Predictions of a model fitted to DFT for known or invented materials:

ML-r²SCAN gives Sn3Nb [P4/mmm] a formation energy from the elements of 0.1 eV/atom.

ML-r²SCAN gives Sr2CaSi2C2 [P2_1/m] a bulk resistivity at room temperature of 37 μΩ·cm.

ML-HSE06 + SOC predicts that In0.1875Al0.375Ga0.4375As/Al0.25In0.75As on a (001) InP substrate (remark: this method failed a lab check) has a valence band offset of the first layer with respect to the second layer of 0.0 eV.

ML-r²SCAN+rVV10 with HSE06 band edges predicts that a film of Ti2O (0001) on BaHfN2 (001) (remark: this method failed a lab check) has an n-type SBH of 0.5 eV.

ML-r²SCAN+rVV10 with HSE06 band edges predicts that P21/m TaSe3(001) on F-43m AlSb(100) (remark: this method failed a lab check) has an n-type SBH of 1.1 eV.

ML-r²SCAN predicts that the Al3Mn–a-HfSiO4 interface (remark: a learned potential made the glass) has an unrelaxed W_sep of 1.0 J/m².

ML-r²SCAN+rVV10 gives bilayer NbNi2Te3 (remark: this method failed a lab check) a reversible work of separation per unit interface area of 0.36 J/m².

ML-r²SCAN+rVV10 gives amorphous Te78Ba19W3 oxide (remark: a learned potential made the glass) an energy of formation ΔE_f of -1.5 eV/atom.

ML-r²SCAN predicts that KMoO2(NO3)3 [C2] has a high-frequency dielectric constant ε_∞ of 2.5.

ML-HSE predicts that amorphous As17Ge11Se47S25 (remark: a learned potential made the glass) has an estimated band gap excluding tail states of 2.5 eV.

ML-r²SCAN predicts that the (212) surface of tulameenite (FeCuPt2) has a WF of 4.8 eV.

ML-HSE gives Sm on Ba's site in Ba2ZrTiO6 [Fm-3m] (remark: further charges may be stable; 4f levels left out) a charge-state transition level (+1/0) referenced to the VBM of 3.7 eV.

ML-r²SCAN+rVV10 and PBEsol+U gives NiPSe3 [C2/m] a static dielectric constant ε_0 of 12.

ML-r²SCAN+rVV10 predicts that the (211) surface of Ho2AgSi2 [P4/mbm] has a WF of 3.8 eV.

ML-r²SCAN+rVV10 gives glassy Hf27.6Zr10.2O35.5N26.7 (remark: a learned potential made the glass) a density of 8.8 g/cm3.

ML-r²SCAN predicts that the crystalline Y3VN4–a-HfSiO4 interface (remark: a learned potential made the glass) has an unrelaxed W_sep of 1.9 J/m².

ML-r²SCAN+rVV10 gives Cu(111) on NaF(001) (rock salt structure) (remark: this method failed a lab check) an interfacial cleavage energy of 0.4 J/m².

ML-r²SCAN+rVV10 predicts that Sr2TiO4 (001) on a ScF3 (110) substrate (remark: this method failed a lab check) has a work of separation (WoS) of 1.1 J/m².

ML-DD-RSH-CAM predicts that antisite germanium on the sodium sublattice (GeNa) in NaMoGeP3 [P3m1] (remark: further charges may be stable) has a charge-state transition level (+1/0) referenced to the VBM of 0.7 eV.

ML-r²SCAN predicts that a dilute Sn impurity in Re [P6_3/mmc] has an impurity solution energy relative to its pure element of 1.3 eV.

ML-r²SCAN predicts that ScHf9Ag2 [P4/mmm] has a plasma frequency ω_p of 2.7 eV.

ML-r²SCAN+rVV10 gives C12H18N8O6 [P-1] an electron effective mass of 7 m0.

ML-r²SCAN+rVV10 predicts that YInMnCl6 [P312] has an electron effective mass of 2.2 m0.

ML-r²SCAN predicts that Sc4PdCu2Ag [R-3m] has a plasma frequency ω_p of 4.9 eV.